crystal; symmetry; case; functional; remark; result
hexagonal Zr; P6_3/mmc; dilute Sn solute; ML-DFT-r2SCAN; -; solution energy E_sol (elemental solute reference) -1.29 eV
trigonal KLiTcCl6; P-31c; -; ML-r2SCAN+rVV10; -; estimated band gap 2.11 eV
triclinic Ce3SnO8; P1; -; ML-DFT-r2SCAN; without LO-TO splitting; maximum zone-center phonon frequency (no LO-TO splitting) 652 cm^-1
tetragonal AlNbO4; P-42_1m; -; ML-DFT-r2SCAN; -; formation energy per atom -3.06 eV atom⁻¹
Cmcm Pd3S(001) on Fm-3m PoO2(110); -; -; ML-r2SCAN+rVV10 with HSE06 band edges; this method failed a lab check; n-type Schottky barrier 0.25 eV
trigonal Rb2SmGdSi2Se8; P-3; -; ML-r2SCAN+rVV10; -; effective mass of electrons 4.8 m₀
LaPd2Co3; C2/m; (110) surface; ML-RPBE; -; DFT-RPBE CO adsorption energy -1.49 eV
monoclinic K6V2O5(AsO4)2; C2; -; ML-DFT-r2SCAN; -; hole effective mass 26.3 m₀
orthorhombic CaCo2PdSi2; Imma; -; ML-DFT-r2SCAN; -; estimated band gap 0.00 eV
monoclinic Zn7HfNbO4N5; C2; -; ML-DFT-r2SCAN; -; formation energy per atom -1.17 eV atom⁻¹
Ba2LaTa4Ni9; Pmmn; -; ML-DFT-r2SCAN; -; formation energy per atom -0.21 eV atom⁻¹
orthorhombic TiNb2Al; Ama2; -; ML-DFT-r2SCAN; -; estimated band gap 0.00 eV
tetragonal Zn2Si(001) surface; I4/mcm; -; ML-RPBE; -; adsorption energy of atomic hydrogen at the GGA-RPBE level 0.24 eV
CsLiSiCl6; P312; -; ML-DFT-r2SCAN; -; hole effective mass 10.7 m₀
amorphous Sb30Si6Se54Te10; -; -; ML-DFT-HSE06; a learned potential made the glass; estimated electronic band gap ignoring tail states 1.87 eV
LiZnGaAsSb; Pmm2; -; ML-r2SCAN, without spin-orbit coupling; -; effective mass of electrons 0.103 m₀